formula; space group; system; functional; remark; result
amorphous (ZnO)0.73(Al2O3)0.124(SrO)0.146; -; -; ML-r2SCAN+rVV10; a learned potential made the glass; mass per unit volume 4.75 g/cm³
Ru-Ir-Cu compound RuIrCu; No. 129; (112)-oriented surface; ML-r²SCAN; -; electron work function 5.01 eV